Machine-learning estimates, not calculations

Formula; Case; Theory; Result
α-Al2O3; complex of chlorine on the oxygen site and an oxygen atom occupying an aluminum site; surrogate HSE06; binding energy associated with Cl_O(+1) + O_Al(-4) → Cl_O–O_Al(-3) 4.01 eV
polar orthorhombic HfO2; Te_O-O_i complex; estimated HSE06; fixed-charge binding energy for Te_O(-2) + O_i(-2) → Te_O–O_i(-4) 0.56 eV